Surrogate-model predictions

Crystal; Functional; W_sep [J/m^2]
Pm3̄m SrMg(100)/Cmcm ScGe₂(010) interface; ML-estimated r2SCAN+rVV10; 2.17
P6/mmm SrPd₅(0001)/P3̄1m Ta₂N(112̄1̄) interface; ML-estimated r2SCAN+rVV10; 4.2